compound & symmetry & system & functional & remark & (0/-) CTL above the VBM [eV] \\
\hline
orthorhombic La$_{2}$WO$_{6}$ & No. 19 & Nb atom occupying a W lattice site (Nb$_{W}$) & ML-r²SCAN with HSE06 band edges & further charges may be stable & 1.1 \\